Crystal & Space group & Theory & Formation energy [eV per atom] \\
\hline
Rh3TeBr7 & P3m1 & ML-r²SCAN+rVV10 & -0.53 \\